NaZnSbSe4 (100) surface (space group #82) by ML-r2SCAN+rVV10 -> surface energy 0.33 J m⁻²
Be5H2Se4 (114) surface (space group #82) by ML-r2SCAN+rVV10 -> surface energy 0.66 J m⁻²
Ba5Tl2S8 (001) surface (space group #139) by ML-r2SCAN meta-GGA -> surface energy 0.33 J m⁻²
La4Bi4As3PdRh10 (001) surface (space group #123) by ML-r2SCAN+rVV10 -> surface energy 0.94 J m⁻²
Zr3Ge (100) surface (space group #123) by ML-r2SCAN meta-GGA -> surface energy 1.74 J m⁻²
Th7Ru3 (10-12) surface (space group #186) by ML-rev-vdW-DF2 -> surface energy 1.34 J m⁻²
PbSrTiSnO6 (space group F-43m), (100) surface by ML-r2SCAN meta-GGA -> surface energy 1.03 J m⁻²
SiAs2S5 (110) surface (space group #15) by ML-r2SCAN+rVV10 -> surface energy 0.16 J m⁻²
Mo3Ti (001) surface (space group #63) by ML-r2SCAN meta-GGA -> surface energy 2.75 J m⁻²
Ca2O (space group P21/m), (120) surface by ML-r2SCAN meta-GGA -> surface energy 0.55 J m⁻²
Cu3Ru (012) surface (space group #71) by ML-DFT-LDA -> surface energy 2.23 J m⁻²
Sr2Ca4Mn3Te3O18 (210) surface (space group #77) by ML-r2SCAN meta-GGA -> surface energy 1.13 J m⁻²
ordered Sc0.5In0.5N (331) surface (space group #227) by ML-r2SCAN meta-GGA -> surface energy 1.74 J m⁻²
Ca3Lu2Ga5 (space group Pnma), (011) surface by ML-r2SCAN meta-GGA -> surface energy 0.96 J m⁻²
Ca2Sc2Pd3W2 (001) surface (space group #81) by ML-r2SCAN meta-GGA -> surface energy 0.88 J m⁻²
Ti3Ni6Pd2H5 (space group P-3m1), (01-14) surface by ML-r2SCAN meta-GGA -> surface energy 1.62 J m⁻²